Calculated results with some random noise added

* fluorite-type NiSi2, Mn–vacancy pair moving on the Ni sublattice: approximate DFT (r2SCAN) (remark: The final single points moved r2SCAN's barrier by +0.35 eV, so it depends on the k-points, or on which electronic state a run finds; In r2SCAN the search met a form with two or more host atoms on other elements' sites, 1.5 eV under the path's top; The r2SCAN search in 96 sites also met a path whose top is at only about 3.0 eV) 3D migration energy barrier Em 4.39 eV
* monoclinic HfO2, W–vacancy pair moving on the Hf sublattice, charge state -2: approximate DFT (r2SCAN) (remark: The r2SCAN search in the smaller supercell gave a path whose top lies 0.2 eV above this path's highest saddle in that same cell) migration energy (Em) parallel to [0 0 1] 3.58 eV
* Al2O3 (R-3c), N migration by the interstitial mechanism, corundum, charge -3: approximate hybrid DFT (HSE06) 3D migration energy barrier Em 2.85 eV
* TiO2 (I41/amd), Cu migration by the interstitial mechanism, anatase, charge +1: approximate hybrid DFT (HSE06) 3D migration energy barrier Em 0.14 eV
* antiferrodistortive SrTiO3, Sc_Ti–Mg_Ti: approximate hybrid DFT (HSE06) (remark: sensitive to the host's soft mode; the perfect host can distort, which the reference lacks) complex binding energy for EF at midgap (energy released on pairing) -0.3 eV
* m-ZrO2, Hf_Zr–Ga_Zr: approximate hybrid DFT (HSE06) (remark: the host may rearrange around Ga_Zr–Hf_Zr(+1)) transition level ε(0/+) measured down from the CBM 4.69 eV
* AlN, Zr_Al–Si_Al: approximate hybrid DFT (HSE06) transition level ε(+/2+) measured from the VBM 3.89 eV
* 4H-SiC (#186), Ti_Si–Mg_Si: approximate hybrid DFT (HSE06) complex binding energy for Mg_Si²⁻ + Ti_Si⁰ ⇌ (Mg_Si-Ti_Si)²⁻ (energy released on pairing) 0.08 eV
* cassiterite (SnO2), N_O–In_Sn: approximate hybrid DFT (HSE06) complex binding energy for EF at the CBM (energy released on pairing) -0.52 eV
* diamond cubic Si (Fd-3m), Al on Si's site next to interstitial Co: approximate hybrid DFT (HSE06) complex binding energy for EF at the VBM (energy released on pairing) 0.42 eV
* alpha-quartz SiO2, Cu_i–Sn_Si: approximate hybrid DFT (HSE06) transition level ε(+/2+) measured down from the CBM 6.28 eV
* ordered Hf0.5Zr0.5O2 (#7), Si_Hf–La_Zr, ordered alloy: approximate hybrid DFT (HSE06) (remark: the host may rearrange around La_Zr–Si_Hf(+1)) transition level ε(0/+) measured from the VBM 1.4 eV
* ZnTe, Be–vacancy pair moving on the Zn sublattice, charge state -2: approximate DFT (r2SCAN) 3D migration energy barrier Em 1.76 eV
* rhombohedral perovskite LaAlO3, H_i–V_Al: approximate hybrid DFT (HSE06) (remark: the host may rearrange around v_Al–H_i(+2); the host may rearrange around v_Al(+2); a lower state of v_Al(+2) may be missing) complex binding energy for EF at the VBM (energy released on pairing) 1.33 eV
* zinc-blende GaP (F-43m), Te on P's site next to Te on P's site: approximate hybrid DFT (HSE06) complex binding energy for EF at midgap (energy released on pairing) -0.74 eV
* wurtzite GaN (P63mc), In on Ga's site next to interstitial F: approximate hybrid DFT (HSE06) (remark: In_Ga–F_i(+1) is lower with its parts further apart; In_Ga–F_i can rearrange into a lower defect; the host may rearrange around In_Ga–F_i(+1)) transition level ε(−/+) measured down from the CBM 2.85 eV
* hafnon (HfSiO4), V_O–V_Hf: approximate hybrid DFT (HSE06) (remark: the host may rearrange around v_Hf–v_O(+2)) transition level ε(0/2+) measured from the VBM 1.1 eV
* β-Si3N4 (#176), Si_N–O_N: approximate hybrid DFT (HSE06) transition level ε(2−/−) measured from the VBM 4.37 eV
* InP, interstitial Al (Al_i) diffusion, charge state +3: approximate DFT (r2SCAN) 3D migration energy barrier Em 2.29 eV
* β-Ga2O3 (#12), S_O–C_O: approximate hybrid DFT (HSE06) (remark: the host may rearrange around C_O(+2)) complex binding energy for C_O²⁺ + S_O⁰ ⇌ (C_O-S_O)²⁺ (energy released on pairing) 0.59 eV
* ZnSe (F-43m), Cr migration by the interstitial mechanism, zinc-blende, charge +2, unpaired electrons: 4: approximate DFT (r2SCAN) 3D migration energy barrier Em 0.89 eV
* InGaZnO4 (P2/m), Al on Ga's site next to interstitial F, an ordered alloy: approximate hybrid DFT (HSE06) (remark: Al_Ga–F_i can rearrange into a lower defect) transition level ε(−/0) measured from the VBM 1.21 eV